Machine-learning estimates (not calculations):

ML-HSE06 run on MnPdO₄ [C2/m, monoclinic] finished: predicted band gap = 2.7 eV
ML-HSE06 on a learned potential's paths run on Sr₂MnO₄ [I4₁/acd, tetragonal], Sr interstitial migration, ion charge: 2, path: the easiest finished: migration energy = 0.9 eV
ML-r2SCAN run on Hf₂Si contact on AlN(0001) finished: interfacial energy γ = 2.0 J/m²
ML-r2SCAN+rVV10 run on Na₄PbGe₂Se₆ [C2, monoclinic], (021) face finished: ionisation energy = 4.8 eV
ML-r2SCAN run on Ti with In in solid solution (450 K) finished: segregation free energy at grain boundaries (ΔF_seg) = -0.2 eV
ML-r2SCAN run on IrVO₄ [C2, monoclinic], (112̄) face finished: ionisation energy = 5.9 eV
ML-r2SCAN run on CsSmO2 [R-3m], at 300 K finished: isotopically pure κph = 5 W/(m·K)
ML-r2SCAN+rVV10 and HSE06 run on Cs₂KPaS₄ [P2/m, monoclinic] finished: static dielectric constant = 11
ML-r2SCAN run on Y₁₁Hf₉Ta₃SnN₂₅ [C222, orthorhombic] finished: bulk modulus B0 = 221 GPa
ML-r2SCAN+rVV10 run on ordered GaSb₀.₅P₀.₅ [P222₁, orthorhombic] finished: Tr(κL)/3 of the isotopically pure material at 300 K (BTE, r2SCAN functional) = 24 W/(m·K)
ML-r2SCAN run on Na₂UO₄ [Fd3̄m, cubic] finished: predicted band gap = 2.3 eV
ML-r2SCAN+rVV10 run on hexagonal LiPd(101̄1) on orthorhombic BaB₂Se₆(001) (remark: this method failed a lab check) finished: work of separation = 1.3 J/m²
ML-r2SCAN run on KScMg₆Te₈ [Fm3̄m, cubic] finished: Tr(κL)/3 of the isotopically pure material at 300 K (BTE, r2SCAN functional) = 1.2 W/(m·K)
ML-r2SCAN with HSE06's shift run on amorphous Si₂₆.₉Ta₉.₄O₃₆.₃N₂₇.₄ (remark: a learned potential made the glass; this method failed a lab check) finished: predicted Tauc optical gap = 3.7 eV
an ML model of a dielectric-dependent hybrid+SOC run on SrSnO₃/K₀.₅Na₀.₅Nb₀.₅Sb₀.₅O₃ interface, coherently strained to (001)-oriented SrSnO₃ (remark: this method failed a lab check) finished: barrier height for holes going from the first layer to the second layer = -0.3 eV
ML-r2SCAN run on Zn dissolved in Co (hcp) at 550 K finished: segregation free energy at grain boundaries (ΔF_seg) = -0.1 eV
ML-r2SCAN run on LiCd₂TlTe₄ [Pmn2₁, orthorhombic], (110) face finished: ionisation energy = 5.6 eV
ML-r2SCAN+rVV10 with HSE06 band edges run on orthorhombic YCuS₂(100)/4H SiC(0001)A junction finished: barrier height for holes going from the film to the substrate = 0.5 eV
ML-r2SCAN+rVV10 with HSE06 band edges run on SrCaSe2 [P4/nmm], Li on Sr's site (remark: further charges may be stable) finished: transition level ε(0/1-) measured from the VBM = 0.4 eV
ML-r2SCAN+rVV10 with HSE06 band edges run on cubic LiCl(100)/cubic C(111) junction, fit 2 finished: barrier height for holes going from the film to the substrate = -1.4 eV
ML-r2SCAN run on La₄NiAgSb₄ [P6₃/mmc, hexagonal] finished: bulk modulus B0 = 67 GPa
ML-HSE06 run on In₂BAs₃O₁₂ [P6₃/m, hexagonal] finished: high-frequency relative permittivity = 2.8
ML-r2SCAN+rVV10 run on SrBi2SnS6 [R3] (remark: without LO-TO splitting) finished: highest Γ-point phonon frequency = 308 1/cm
ML-r2SCAN run on CaSiP₂ [Fdd2, orthorhombic], at 300 kelvin finished: isotopically pure κph = 1.9 W/(m·K)